Surrogate-model predictions

With ML-predicted HSE06 hybrid DFT, we obtain for the (Sn_Ga–N_O) defect complex in beta-gallium oxide (space group No. 12) (remark: shallow levels aren't counted) a (5+/2+) thermodynamic transition level below the conduction band edge of 3.63 eV. With ML-predicted HSE06 hybrid DFT, we obtain for B on Si's site next to interstitial Na in beta-Si3N4 (space group P63/m) (remark: shallow levels aren't counted) a (0/2-) thermodynamic transition level above the valence band edge of 5.39 eV. Calculations on a vanadium substitutional on C neighboring a Te substitutional on Si in 4H-silicon carbide with ML-HSE06 hybrid DFT (remark: shallow levels aren't counted) yield a (3+/2+) thermodynamic transition level above the valence band edge of 0.74 eV. With ML-HSE06 hybrid DFT, we obtain for the (H_i–Ba_Zr) defect complex in monoclinic zirconia (space group No. 14) a binding energy of the complex (Ba_Zr⁰ + H_i¹⁺ ⇌ (Ba_Zr-H_i)¹⁺, positive means attraction) of 0.43 eV. Calculations on the (Cr_i–Cl_i) defect complex in 2H-tungsten disulfide (space group No. 194) with surrogate HSE06 hybrid DFT yield a binding energy of the complex (Cl_i⁰ + Cr_i¹⁺ ⇌ (Cl_i-Cr_i)¹⁺, positive means attraction) of 0.92 eV. Calculations on the (Ta_Mo–Sn_Mo) defect complex in molybdenite (molybdenum disulfide) (space group No. 194) with ML-HSE06 hybrid DFT yield a binding energy of the complex (Fermi energy at mid-gap, positive means attraction) of -0.5 eV. With estimated HSE06 hybrid DFT, we obtain for the (Sb_Al–In_Al) defect complex in w-aluminum nitride a binding energy of the complex (neutral pair from neutral constituents, positive means attraction) of 0.09 eV. Calculations on the (Ta_Sc–Ba_Sc) defect complex in cubic scandium oxide (space group No. 206) with ML-predicted HSE06 hybrid DFT (remark: shallow levels aren't counted) yield a (1+/0) thermodynamic transition level above the valence band edge of 4.78 eV. With ML-estimated HSE06 hybrid DFT, we obtain for the (P_O–Be_In) defect complex in c-indium oxide a binding energy of the complex (Be_In¹⁻ + P_O¹⁺ ⇌ (Be_In-P_O)⁰, positive means attraction) of 1.73 eV. Calculations on the (Sn_Hf–Cd_Hf) defect complex in m-hafnium oxide with ML-HSE06 hybrid DFT yield a binding energy of the complex (neutral pair from neutral constituents, positive means attraction) of 0.21 eV. With estimated r2SCAN meta-GGA, we obtain for Br migration by the vacancy mechanism in Al2O3 (space group R-3c) (corundum, on O's site, paired with a vacancy of O, charge +3) a migration barrier of 2.52 eV. Calculations on the (Cl_O–As_O) defect complex in B1 magnesium oxide with surrogate HSE06 hybrid DFT (remark: shallow levels aren't counted) yield a (6+/4+) thermodynamic transition level below the conduction band edge of 6.5 eV.